Estimates for ideal, clean interfaces

Formula; Theory; Remark; Result
Pnnm Pd2B(110) on Fm-3m Rh(111); surrogate r²SCAN+rVV10; -; work of interfacial separation 3.5 J/m^2
Nb3Si2(111) on a Ti3Al(0001) substrate; surrogate r²SCAN+rVV10; -; work of interfacial separation 4 J/m^2
Ta(100) on a TaRu(101) substrate; surrogate r²SCAN+rVV10; -; work of interfacial separation 4.4 J/m^2
LaSn3(111) on a B6P(01-12) substrate; surrogate r²SCAN+rVV10; this method failed a lab check: work of separation; work of interfacial separation 2 J/m^2
CuPd(110)/PbO(001) (litharge structure); surrogate r²SCAN+rVV10; this method failed a lab check: a work of adhesion's change between two substrates; work of separation (WoS) 1.1 J/m^2
Ti2C(100) on a Hg3S2Cl2(100) substrate; surrogate r²SCAN+rVV10; this method failed a lab check: work of separation; work of interfacial separation 3.3 J/m^2
Dy(10-10) on an YIr2(111) substrate; surrogate r²SCAN+rVV10; -; work of interfacial separation 3.6 J/m^2
Ir4Si5(100) on a rhombohedral BaTiO3(11-20) substrate; surrogate r²SCAN+rVV10; this method failed a lab check: work of separation; work of interfacial separation 1 J/m^2
Hf5Si3(10-10) on a BiInO3(110) substrate; surrogate r²SCAN+rVV10; this method failed a lab check: work of separation; work of interfacial separation 3 J/m^2
ScNi2(110) on a Zn(0001) substrate; surrogate r²SCAN+rVV10; -; work of interfacial separation 3.2 J/m^2
CuAl(001) on a LiPd(0001) substrate; surrogate r²SCAN+rVV10; -; work of interfacial separation 3.2 J/m^2
Pd(100) on a NaInS2(10-11) substrate; surrogate r²SCAN+rVV10; this method failed a lab check: work of separation; work of interfacial separation 1.7 J/m^2
P21/c Pd7Se2(001) on R-3m NaErS2(10-14); surrogate r²SCAN+rVV10; this method failed a lab check: work of separation; work of interfacial separation 1.1 J/m^2
V3Sn(100) on a Ca2Ge(001) substrate; surrogate r²SCAN+rVV10; this method failed a lab check: work of separation; work of interfacial separation 1.9 J/m^2
CaAg(001) on a VP(10-10) substrate; surrogate r²SCAN+rVV10; -; work of interfacial separation 1.8 J/m^2
ScAl3C3(0001) on a Li2S(111) substrate; surrogate r²SCAN+rVV10; -; work of interfacial separation 1.8 J/m^2
zinc-blende BN(110) on an AlSb(110) substrate; surrogate r²SCAN+rVV10; -; work of interfacial separation 0.5 J/m^2
ScRh3(110) on an AlGaAs2(100) [zincblende (110)] substrate; surrogate r²SCAN+rVV10; this method failed a lab check: work of separation; work of interfacial separation 3.4 J/m^2
Cs2GeF6(111) on a ZnO(10-10) substrate; surrogate r²SCAN+rVV10; -; work of interfacial separation 0.5 J/m^2
Fm-3m NdS(100) on Fm-3m LaS(100); surrogate r²SCAN+rVV10; -; work of interfacial separation 1.6 J/m^2
CaO(100) on a La2Sn2O7(100) substrate; surrogate r²SCAN+rVV10; -; work of interfacial separation 1.2 J/m^2
LuIr2(111) on a SrMnO3(111) substrate; surrogate r²SCAN+rVV10; this method failed a lab check: work of separation; work of interfacial separation 4 J/m^2
TiTc(111) on a Sc2Si2O7(110) substrate; surrogate r²SCAN+rVV10; this method failed a lab check: work of separation; work of interfacial separation 1.6 J/m^2
Fm-3m Pt(100) on Fm-3m LaP(100); surrogate r²SCAN+rVV10; this method failed a lab check: work of separation; work of interfacial separation 3.2 J/m^2
P63/mmc Ti3AlC2(0001) on Fm-3m Pd(111); surrogate r²SCAN+rVV10; -; work of interfacial separation 5.6 J/m^2
Cr(110)/GaN(10−10) (wurtzite structure); surrogate r²SCAN+rVV10; this method failed its lab check; work of separation (WoS) 3 J/m^2
SrGa4(112) on a BiSe2(100) substrate; surrogate r²SCAN+rVV10; this method failed a lab check: work of separation; work of interfacial separation 1.1 J/m^2
Pd(111) on a Sr(10-10) substrate; surrogate r²SCAN+rVV10; -; work of interfacial separation 3.1 J/m^2
TmN(100) on a Ta2O5(110) substrate; surrogate r²SCAN+rVV10; -; work of interfacial separation 1.3 J/m^2
I4/mmm TiGa3(112) on Pnma LaFeO3(100); surrogate r²SCAN+rVV10; this method failed a lab check: work of separation; work of interfacial separation 1.5 J/m^2
Bi4Se3(0001) on a BaAg5(10-10) substrate; surrogate r²SCAN+rVV10; -; work of interfacial separation 1.4 J/m^2
Fm-3m Pt(110) on Cmcm CrB(111); surrogate r²SCAN+rVV10; -; work of interfacial separation 4.4 J/m^2